# ML estimates for known or invented materials

Compound & Symmetry & Theory & Result \\
\hline
Y2Mg6Ga3 & P2_1/m & ML-r2SCAN & maximum plasma frequency 3.3 eV \\
CaFe(TeO4)2 & P-1 & ML-r2SCAN+U & spin-wave bandwidth 2.2 meV \\
Zr3NiIr2Ga2In & Amm2 & ML-r2SCAN & ν 0.32 \\
molybdenum disilicide (110) [I4/mmm] covered by indium(110) [I4/mmm] & - & ML-r2SCAN+rVV10 & Φ(film) − Φ(substrate) 0.0 eV \\
La2PtGa3 & Fmmm & ML-r2SCAN & rms Fermi velocity ⟨v_F²⟩^(1/2) 3.3 ×10⁵ m/s \\
Te3O2 & Cc & ML-r2SCAN + spin-orbit coupling & valence-band spin-splitting constant 0.349 eV Å \\
SrIn2As2O7 & R32 & ML-r2SCAN & maximum squared thickness-shear coupling factor 1 % \\
Ho3Co11B4 & P6/mmm & ML-r2SCAN & T_lum (film thickness 10 nm) 22 % \\
La5Nb2O12 & C2/m & ML-r2SCAN and HSE06 & ν of the strongest IR band 257 cm-1 \\
Y4Hg4Te5Se3 & R3 & ML-r2SCAN & SOC-corrected formation energy -1.2 eV atom⁻¹ \\
IrTaO5 & P4/nmm & ML-r2SCAN+rVV10 & N(E_F) 0.26 per eV per atom \\
LiCrTe2O8 & P2/c & ML-r2SCAN+U & minimum phonon thermal conductivity 1.5 W/mK \\